Approximate values: calculated results with some random noise added.

Using approximate HSE06 hybrid DFT, we find that the metastable (+2/+1) charge transition level above the VBM for the complex formed by rhenium substituting for tungsten and the hydrogen interstitial (Re_W–H_i) in tungstenite (tungsten(IV) sulfide) (P6_3/mmc) is about 0.5 eV.
If you need the metastable (0/-1) charge transition level above the VBM for the complex formed by barium substituting for hafnium and titanium substituting for hafnium (Ba_Hf–Ti_Hf) in baddeleyite-type hafnium dioxide (remark: the host may rearrange around Ba_Hf–Ti_Hf(0)), approximate HSE06 hybrid DFT gives about 2.12 eV.
The metastable (+1/0) charge transition level above the VBM obtained with approximate PBE0 for C on O's site next to Sr on Zr's site in monoclinic ZrO2 (P21/c) is 3.2 eV.
For reference, the approximate r2SCAN meta-GGA metastable (0/-1) charge transition level above the VBM for the complex formed by aluminum substituting for boron and a nitrogen-on-boron antisite (Al_B–N_B) in hexagonal boron nitride is 4.5 eV.
The predicted metastable (-3/-4) charge transition level above the VBM for a hafnium vacancy defect (Vac_Hf) in hafnium(IV) silicate (I4_1/amd) (remark: v_Hf(-4) may not be converged), using approximate HSE06 hybrid DFT, is 1.9 eV.
